Within ML-r2SCAN meta-GGA, Sc in contact with a-Al2O3 (remark: a learned potential made the glass; this method failed a lab check) is found to have an effective work function of 3.44 eV.
Within ML-r2SCAN meta-GGA, Re3La on amorphous SiO2 (remark: a learned potential made the glass; this method failed a lab check) is found to have an effective work function of 3.20 eV.